Values estimated by a neural network for known or invented materials.

We ran ML-HSE06 on KSn2I4Br in P21/c and found that its predicted smallest valence-to-conduction band separation at the same k-point is 2.70 eV.
When the point defect H_i in trigonal B4P3S4 in P312 is calculated with ML-r2SCAN+rVV10, against HSE06's band edges, the deepest defect energy level (above the VBM or below the CBM, whichever is closer) is 1.29 eV.